Values estimated by a neural network for known or invented materials

When the tetragonal NiC5Si2 (001) surface in P-4m2, tetragonal is calculated with ML-DFT-r2SCAN, the work function is 4.80 eV.